Machine-learning estimates, not calculations

We ran ML-DFT-HSE06 on Y on Si's site next to interstitial Cu in alpha-quartz SiO2 in P3221 (remark: shallow levels aren't counted) and found that its (0/2-) thermodynamic transition level above the valence band edge is 6.7 eV. We ran ML-predicted DFT-HSE06 on the complex formed by In on the Hf site and a Zr-on-Hf antisite in ordered Hf$_{0.5}$Zr$_{0.5}$O$_2$ in Pc, no. 7 (ordered arrangement of the alloy atoms) (remark: shallow levels aren't counted) and found that its (2-/3-) thermodynamic transition level above the valence band edge is 5.52 eV. We ran estimated DFT-HSE06 on P on Ge's site next to interstitial Ni in zinc-blende SiGe in F-43m (an ordered alloy) (remark: shallow levels aren't counted) and found that its (0/1-) thermodynamic transition level above the valence band edge is 1.1 eV. We ran ML-predicted DFT-HSE06 on Te on Si's site next to interstitial Be in 4H-SiC in P63mc (remark: shallow levels aren't counted) and found that its (4+/2+) thermodynamic transition level above the valence band edge is 0.74 eV. When the complex formed by Ca on the B site and Cd on the B site in hexagonal BN is calculated with ML-DFT-HSE06 (remark: shallow levels aren't counted), the (0/1-) thermodynamic transition level above the valence band edge is 2.27 eV. When the complex formed by Ti on the Hf site and Cr in an interstitial position in monoclinic HfO$_2$ in P2$_1$/c, no. 14 is calculated with ML-estimated DFT-HSE06 (remark: shallow levels aren't counted), the (1+/0) thermodynamic transition level above the valence band edge is 3.31 eV. When the complex formed by Ga on the P site and Si on the In site in In1 P1 is calculated with ML-predicted DFT-HSE06 (remark: shallow levels aren't counted), the (2+/1+) thermodynamic transition level above the valence band edge is 0.16 eV. We ran surrogate DFT-HSE06 on the complex formed by Ca on the Al site and P on the Al site in alpha-Al$_2$O$_3$ (remark: shallow levels aren't counted) and found that its (2+/1+) thermodynamic transition level above the valence band edge is 0.37 eV.